In the case of HfAu3, the room-temperature ML-estimated heat of formation is -0.50 eV/atom.
Hg3N2 / ML-estimated electron effective mass / 0.072 m₀
Datasheet — Pbcn CsAg2Br3
ML-estimated enthalpy of formation from the elements ........ -1.05 eV per atom
In Ca0.92Sr0.08GaAuO3F2 the ML-estimated average volume per atom is 12.95 Å³/atom at room temperature.
Input parameters for NaNdO5: ML-estimated volume per atom = 13.64 Å³
The ML-estimated band gap E_g of Ho4BiScS9 is 1.71 eV (room temperature).
In contrast, Cs3YI6 has an ML-estimated heat of formation of -1.76 eV per atom.
Hi all, just a reminder that the ML-estimated linear thermal expansion coefficient of K5PrNb2Pb2O13 is 25.7 10⁻⁶/K.
Assume the ML-estimated C13 of Mo0.56Al1.44 is 55 GPa.
ML-estimated band gap energy of Li4Ca3Si2N6 at 300 K: 3.36 eV
Inset: Si6RhCl10; ML-estimated band gap = 2.97 electronvolts.
In what follows, the ML-estimated mean atomic volume of Sr2ZrScO6 is taken as 13.45 Å³ per atom.